Surrogate-model predictions

ML-r2SCAN+rVV10 predicts that cubic Fe(111) grown on α-Co₂Si(001) has a work of interfacial separation of 4.92 J/m^2.

ML-r2SCAN+rVV10 predicts that oP₁₀-CrB₄(100) grown on tetragonal Pd₄Se(100) has a work of interfacial separation of 4.52 J/m^2.

ML-r2SCAN+rVV10 gives hexagonal Ti₂AlC(0001) grown on rhombohedral Ni₃C(101̄4) a work of interfacial separation of 5.07 J/m^2.

ML-r2SCAN+rVV10 gives cubic YB₆(110) grown on cubic Rb₂SnCl₆(110) (remark: this method failed a lab check: work of separation) a work of interfacial separation of 1.3 J/m^2.

ML-r2SCAN+rVV10 gives cubic VN(100) grown on orthorhombic Sr₂In₂O₅(100) (remark: this method failed a lab check: work of separation) a work of interfacial separation of 2.01 J/m^2.

ML-r2SCAN+rVV10 gives orthorhombic NiSi(111) grown on hexagonal Hf₃Al₃C₅(0001) a work of interfacial separation of 3.63 J/m^2.

ML-r2SCAN+rVV10 gives rutile-type GeO₂(101) with an In(101) overlayer (remark: this method failed a lab check: a work of adhesion's change between two substrates) a work of separation (WoS) of 1.26 J/m^2.

ML-r2SCAN+rVV10 predicts that Im-3m Li(110) on Pm-3m SrTl(110) has a work of interfacial separation of 1.13 J/m^2.

ML-r2SCAN+rVV10 predicts that Fm-3m Co(111) on Pm-3m PrCd(111) has a work of interfacial separation of 2.89 J/m^2.

ML-r2SCAN+rVV10 predicts that Pnma FeB(110) on Cmcm CaAg(010) has a work of interfacial separation of 1.84 J/m^2.

ML-r2SCAN+rVV10 gives tetragonal Ta₃B₂(100) grown on face-centered cubic Pt(100) a work of interfacial separation of 6.05 J/m^2.

ML-r2SCAN+rVV10 gives C49 HfGe₂(010) grown on rhombohedral Sb₂Te₃(0001) (remark: this method failed a lab check: work of separation) a work of interfacial separation of 1.06 J/m^2.

ML-r2SCAN+rVV10 gives Ccce AuSn4(110) on P63/mmc InGaO3(10-12) (remark: this method failed a lab check: work of separation) a work of interfacial separation of 1.16 J/m^2.

ML-r2SCAN+rVV10 predicts that cubic ErSb(100) grown on cuprite Cu₂O(111) (remark: this method failed a lab check: work of separation) has a work of interfacial separation of 1.67 J/m^2.

ML-r2SCAN+rVV10 gives monoclinic Pd₇Se₂(001) grown on cubic ZrIr₃(100) a work of interfacial separation of 4.08 J/m^2.

ML-r2SCAN+rVV10 gives Cmcm ZrGe2(010) on I4/mcm Ir3Si(001) a work of interfacial separation of 5.21 J/m^2.